## Sr2BaO3 (Fddd)
ML-HSE06+D3 results
predicted bandgap: 4.21 eV

## Ni4Zn (Immm)
ML-DFT-HSE06 results
predicted bandgap: 0.00 eV

## RbLa2CuV4O16 (P1)
ML-HSEsol results
predicted bandgap: 2.43 eV

## C32H30Ir2 (P-1)
ML-DFT-HSE06 results
predicted bandgap: 3.03 eV

## SnZn8Cd7S16 (Pna2_1)
ML-GW (G₀W₀@r2SCAN) results
predicted bandgap: 1.96 eV

## Mn10RbCsI12Br12 (P-1)
ML-DFT-HSE06 results
predicted bandgap: 1.33 eV

## W2TlCs3S8 (Pbcn)
ML-HSE06+D3 results
predicted bandgap: 2.91 eV

## Ni38H20Sb4O2 (P-1)
ML-DFT-HSE06 results
predicted bandgap: 0.00 eV

## Ba4P2O (I4mm)
ML-DFT-HSE06 results
predicted bandgap: 1.35 eV

## Mg2S2O4 (P222_1)
ML-DFT-HSE06 results
predicted bandgap: 4.86 eV

## BiInBa (Imm2)
ML-DFT-HSE06 results
predicted bandgap: 0.00 eV

## RbZn2Al(CN2)4 (Pban)
ML-HSEsol results
predicted bandgap: 4.83 eV

## MoSm8As7S24 (P1)
ML-DFT-HSE06 results
remark: 4f levels left out
predicted bandgap: 1.57 eV

## Zn3Tl2Li2S5 (I-4m2)
ML-DFT-HSE06 results
predicted bandgap: 2.17 eV

## Ti2H2Cl5F5 (C2/c)
ML-DFT-HSE06 results
predicted bandgap: 3.50 eV

## Ti3Mn4Be3O12S (P-43n)
ML-DFT-HSE06 results
predicted bandgap: 4.32 eV